Machine-learning estimates, not calculations

Q: What does ML-predicted r2SCAN+rVV10 give for P4/mmm CoPt(001) on Fm-3m CaF2(111) (remark: this method failed a lab check: work of separation)?
A: The W_sep is 0.6 J m-2.

Q: What does ML-predicted r2SCAN+rVV10 give for CsCl-type YAg(100) grown on C49 ZrSi2(001)?
A: The W_sep is 2.8 J m-2.

Task: estimate the ML-predicted r2SCAN+rVV10 result for wurtz-stannite Cu2MgSiSe4(010) grown on monoclinic GeS2(001).
Answer: W_sep 0.2 J m-2

Q: What does ML-predicted r2SCAN+rVV10 give for cubic RuAl(100) grown on rhombohedral CuFeO2(01-12) (remark: this method failed a lab check: work of separation)?
A: The W_sep is 2.6 J m-2.

Q: What does ML-predicted r2SCAN+rVV10 give for cubic MgPd(110) grown on hexagonal Na3P(10-10) (remark: this method failed a lab check: work of separation)?
A: The W_sep is 0.8 J m-2.

Task: estimate the ML-predicted r2SCAN+rVV10 result for La(001) on MoB2(10−14) (rhombohedral MoB2 structure) (remark: this method has passed no lab check, and failed one on pairs that react).
Answer: W_sep 2.8 J m-2

Task: estimate the ML-predicted r2SCAN+rVV10 result for GdFeO3-type SrRuO3(010) grown on monoclinic NdS2(010) (remark: this method failed a lab check: work of separation).
Answer: W_sep 2.2 J m-2

Task: estimate the ML-predicted r2SCAN+rVV10 result for cubic YbHg(100) grown on orthorhombic Nb2B3(010).
Answer: W_sep 2.7 J m-2

Q: What does ML-predicted r2SCAN+rVV10 give for P63/mmc Ru(10-10) on P-4m2 HgCdTe2(100) [zincblende (110)] (remark: this method failed a lab check: work of separation)?
A: The W_sep is 2.2 J m-2.

Task: estimate the ML-predicted r2SCAN+rVV10 result for F-43m BN(111)A on Fd-3m C(111).
Answer: W_sep 5.7 J m-2

Task: estimate the ML-predicted r2SCAN+rVV10 result for α-Tl(10-10) grown on orthorhombic SrSnO3(010) (remark: this method failed a lab check: work of separation).
Answer: W_sep 0.9 J m-2

Task: estimate the ML-predicted r2SCAN+rVV10 result for Fm-3m Ca(111) on Im-3m Nb(110).
Answer: W_sep 2 J m-2

Q: What does ML-predicted r2SCAN+rVV10 give for cubic LaMg(110) grown on bixbyite Gd2O3(110) (remark: this method failed a lab check: work of separation)?
A: The W_sep is 2.1 J m-2.

Task: estimate the ML-predicted r2SCAN+rVV10 result for Fd-3m ZnGa2O4(100) on Fm-3m SnF3(100).
Answer: W_sep 1.5 J m-2

Q: What does ML-predicted r2SCAN+rVV10 give for orthorhombic PtO2(010) grown on monoclinic Pb2O3(100)?
A: The W_sep is 1.4 J m-2.

Task: estimate the ML-predicted r2SCAN+rVV10 result for Fm-3m HoS(100) on P6/mmm HfB2(0001).
Answer: W_sep 2.5 J m-2

Task: estimate the ML-predicted r2SCAN+rVV10 result for cubic V3Si(110) grown on B2 NdHg(111).
Answer: W_sep 3.2 J m-2

Task: estimate the ML-predicted r2SCAN+rVV10 result for monoclinic Ni5Ge3(100) grown on NaCl-type InTe(110).
Answer: W_sep 1.8 J m-2

Q: What does ML-predicted r2SCAN+rVV10 give for cubic PrH2(110) grown on monoclinic Nb2Se3(10-1)?
A: The W_sep is 1.3 J m-2.

Task: estimate the ML-predicted r2SCAN+rVV10 result for tetragonal TiAl(110) grown on cubic TiNiSn(110) (remark: this method failed a lab check: work of separation).
Answer: W_sep 3.1 J m-2

Q: What does ML-predicted r2SCAN+rVV10 give for tetragonal ZrSiS(001) grown on cubic TiC(100)?
A: The W_sep is 0.5 J m-2.

Task: estimate the ML-predicted r2SCAN+rVV10 result for B35 CoSn(20-21) grown on bct In(001).
Answer: W_sep 1.8 J m-2

Q: What does ML-predicted r2SCAN+rVV10 give for cubic Fe(100) grown on cubic SrHg(111)?
A: The W_sep is 1.9 J m-2.

Q: What does ML-predicted r2SCAN+rVV10 give for orthorhombic V2B3(111) grown on orthorhombic Nb3B4(001)?
A: The W_sep is 4.2 J m-2.